Estimates, from a fitted model

ML-estimated index of refraction:
KHo(WO4)2, 2.04
Pnma DyFeTe3, 3.77
F3GaH2NaO4P (C2/c, no. 15), 1.48
Ti2Ru3S10, 4.19
FeNO3, 2.14
sodium metaplumbate, 2.08
Al0.41Ga0.59N, 2.22
H2NO3Rb, 1.48
LiHgH4Br3O2, 1.78
BeS3Zn2 (F-43m, no. 216), 2.28
Ba0.3Eu0.7S, 2.35
Bi2Br7K, 2.19
Ag6F4N3S2, 2.15
scandium(III) iodide, 2.30
F12Fe3HgTl4, 1.77
B2F8Zn (P21/c, no. 14), 1.35
O12Rb2S3Sr2, 1.56
AgNaTe (Pnma, no. 62), 2.81
EuO3Yb, 2.06
Nd2O6PtZn, 2.31
BaCoGaO7Zn3, 1.94
AlNaS2 (C2/c, no. 15), 1.98
H4O6SSr, 1.54
O5Sm2 (C2/c, no. 15), 1.95